Estimates from a network trained on simulations for possibly hypothetical materials

ML-r2SCAN run on B1 Mn1 S7 Sm3 in No. 173 finished: hole mass (in the ab plane) = 3.5 m_e
ML-r2SCAN run on Ce1 F9 Fr3 K2 in No. 164 finished: hole mass (in the ab plane) = 18.1 m_e
ML-r2SCAN run on Cr1 F6 In2 in No. 164 finished: hole mass (in the ab plane) = 11.9 m_e
ML-r2SCAN run on Hg1 O2 Sr1 in No. 166 finished: hole mass (in the ab plane) = 2.32 m_e
ML-r2SCAN+U run on Gd1 O12 V4 Zn3 in No. 148 finished: hole mass (in the ab plane) = 4.6 m_e
ML-r2SCAN run on C6 K1 N6 Tl1 Zr1 in No. 163 finished: hole mass (in the ab plane) = 3.8 m_e
ML-r2SCAN+rVV10 run on Ag2 Sr1 Te2 in No. 164 finished: hole mass (in the ab plane) = 0.51 m_e
ML-r2SCAN run on O8 P2 Pt1 Sr1 in No. 147 finished: hole mass (in the ab plane) = 4.3 m_e
ML-r2SCAN+rVV10 run on Ba1 Ca1 Se2 in No. 123 finished: hole mass (in the ab plane) = 0.74 m_e
ML-r2SCAN+rVV10 run on CsSnGeCl5 in I4/mcm finished: hole mass (in the ab plane) = 0.33 m_e
ML-r2SCAN run on Na3 O4 Pa1 in No. 139 finished: hole mass (in the ab plane) = 1.94 m_e
ML-r2SCAN+rVV10 run on Br5 O1 Ta1 Tl2 in No. 107 finished: hole mass (in the ab plane) = 0.81 m_e
ML-r2SCAN run on Ba1 Cu4 O17 P4 Ti1 in No. 90 finished: hole mass (in the ab plane) = 24.1 m_e
ML-r2SCAN run on Ca1 O12 Tb2 Y4 in No. 87 finished: hole mass (in the ab plane) = 3.8 m_e
ML-r2SCAN run on Ga2 In12 Mg3 Se24 in No. 119 finished: hole mass (in the ab plane) = 1.68 m_e
ML-r2SCAN run on Ce1 Cs1 Mn1 O6 in No. 149 finished: hole mass (in the ab plane) = 3.4 m_e
ML-r2SCAN+rVV10 run on Br3 I1 Sr2 in No. 166 finished: hole mass (in the ab plane) = 2.06 m_e
ML-r2SCAN run on Cs2 H5 Mn1 in No. 107 finished: hole mass (in the ab plane) = 8.9 m_e
ML-r2SCAN run on cuprous nitrate (CuNO₃) in No. 167 finished: hole mass (in the ab plane) = 2.41 m_e
ML-r2SCAN+rVV10 run on Ca3LaAs3 in R3c finished: hole mass (in the ab plane) = 0.61 m_e
ML-r2SCAN+U+rVV10 run on Br8 K3 Mn1 Tl3 in No. 166 finished: hole mass (in the ab plane) = 2.17 m_e
ML-r2SCAN run on Ac2HfN2S2 in I4/mmm finished: hole mass (in the ab plane) = 0.34 m_e
ML-r2SCAN run on CdZnO2 in P3m1 finished: hole mass (in the ab plane) = 1.58 m_e
ML-r2SCAN run on RbLi6IrO6 in R-3m finished: hole mass (in the ab plane) = 8.4 m_e
ML-r2SCAN run on Be2 C1 N1 Sc1 in No. 156 finished: hole mass (in the ab plane) = 0.33 m_e
ML-r2SCAN+U run on ilmenite-type MgMnO₃ finished: hole mass (in the ab plane) = 4.8 m_e
ML-r2SCAN run on K3Sc3ZrO8 in R-3m finished: hole mass (in the ab plane) = 1.23 m_e
ML-r2SCAN+rVV10 run on H1 I2 La1 in No. 160 finished: hole mass (in the ab plane) = 1.63 m_e
ML-r2SCAN run on YMgPO in P4/nmm finished: hole mass (in the ab plane) = 0.48 m_e
ML-r2SCAN run on B15 Lu2 O30 Rb7 Sr1 in No. 155 finished: hole mass (in the ab plane) = 6.5 m_e
ML-r2SCAN+rVV10 run on Br2 H1 Pr1 in No. 160 finished: hole mass (in the ab plane) = 1.97 m_e
ML-r2SCAN+rVV10 run on Ag1 Cs1 Ga1 I10 Ir1 La1 in No. 149 finished: hole mass (in the ab plane) = 4.8 m_e